crystal  symmetry  case  functional  median phonon mean free path for heat conduction [nm]
BaAgYS3  P21/m, monoclinic  300 K  ML-r²SCAN  33.1
Ca3SbP  P21/c, monoclinic  300 K  ML-r2SCAN+rVV10  17.6
CsSb2F11  P21/c  at 300 K  ML-r²SCAN  3.42
AgMg2InTe4  Cm, monoclinic  300 K  ML-r2SCAN+rVV10  23.6
Ba2Cd2Fe4O11  Cmmm, orthorhombic  300 K  ML-r2SCAN+U  24.7
CaMnIrO6  P312  at 300 K  ML-r2SCAN+U  33.0
Cs2AgVCl6  Fm-3m, cubic  300 K  ML-r2SCAN+U+rVV10  6.1
CaYAgO3  P21/m, monoclinic  300 K  ML-r²SCAN  28.9
Mg3NiS4  Cmmm, orthorhombic  300 K  ML-r2SCAN+U  32.0
BaSrTeSe  Cmmm, orthorhombic  300 K  ML-r2SCAN+rVV10  26.1
BaMg4Te4S3  Pbcm, orthorhombic  300 K  ML-r2SCAN+rVV10  6.8
Li5Al3Ag2Te7Se  P21/c  at 300 K  ML-r2SCAN+rVV10  47
Mg3MnSe4  P2/c, monoclinic  300 K  ML-r²SCAN  48
Ga4SnTe7  Pc, monoclinic  300 K  ML-r²SCAN  28.6
TlAc3O6  R-3, rhombohedral  300 K  ML-r2SCAN+U  83
MgGaTlO4  Imma, orthorhombic  300 K  ML-r²SCAN  107
CaMg2F6  P63/mmc, hexagonal  300 K  ML-r2SCAN+U  16.0
KGaP2O7  R3m, rhombohedral  300 K  ML-r²SCAN  4.4
BaLaAgSe2S  Cmcm, orthorhombic  300 K  ML-r2SCAN+rVV10  24.4
GeOS  P21/c, monoclinic  300 K  ML-r2SCAN+rVV10  16.1
lutetium pyrosilicate  Fd-3m, cubic  300 K  ML-r²SCAN  32.0
BaZrNi2B2O8  P21/c, monoclinic  300 K  ML-r2SCAN+U  29.3
CdSi2O5  C2/c, monoclinic  300 K  ML-r²SCAN  12.8
Ca2YInSe4  P2/m, monoclinic  300 K  ML-r2SCAN+rVV10  13.1